* amorphous Al90Ag8Zr2 oxynitride with 50% N: ML-r2SCAN+rVV10 (remark: a learned potential made the glass) modulus of elasticity in tension 186 GPa
* Nd₅Bi₃Sb (space group Imm2): ML-r2SCAN+rVV10 plasma frequency ωp 2.2 eV